# Properties predicted by machine learning (not calculations)

ML-r²SCAN run on W4YZr (F-43m) finished: spectral reflectance R(λ) at 633 nm = 58.8 %
ML-r²SCAN run on Sc8Al2Dy3N3 (P-3m1) finished: spectral reflectance R(λ) at 633 nm = 49.2 %
ML-r²SCAN run on Pd5Fe2Ge (Pbam) finished: spectral reflectance R(λ) at 633 nm = 61.2 %
ML-r²SCAN run on Ti5Ru6Al (Immm) finished: spectral reflectance R(λ) at 633 nm = 57.6 %
ML-r²SCAN run on Ca2Nb8Ni (C2/m) finished: spectral reflectance R(λ) at 633 nm = 61.0 %
ML-r²SCAN run on Au3Cu8Al3 (Immm) finished: spectral reflectance R(λ) at 633 nm = 76.4 %
ML-r²SCAN run on Ag2AuIn2Pd2 (R3m) finished: spectral reflectance R(λ) at 633 nm = 77.9 %
ML-r²SCAN+rVV10 run on Bi5In2Ni3 (P2/m) finished: spectral reflectance R(λ) at 633 nm = 62.5 %
ML-r²SCAN run on Pd2PtRh (Imm2) finished: spectral reflectance R(λ) at 633 nm = 76.0 %
ML-r²SCAN run on Ga2LaMg4 (Cmmm) finished: spectral reflectance R(λ) at 633 nm = 63.6 %
ML-r²SCAN run on Al3Cu5Mo3P4 (Fdd2) finished: spectral reflectance R(λ) at 633 nm = 49.4 %
ML-r²SCAN run on Ga7PPd48Sb7Zr (P4/mmm) finished: spectral reflectance R(λ) at 633 nm = 64.2 %
ML-r²SCAN run on CuHfSc2 (P4/mmm) finished: spectral reflectance R(λ) at 633 nm = 57.3 %
ML-r²SCAN run on GaPb8Y (Cmmm) finished: spectral reflectance R(λ) at 633 nm = 77.8 %
ML-r²SCAN run on BHfRh2Sc2 (Pmc2_1) finished: spectral reflectance R(λ) at 633 nm = 50.6 %
ML-r²SCAN run on Au3Ba4Pd2Si2 (P4mm) finished: spectral reflectance R(λ) at 633 nm = 49.5 %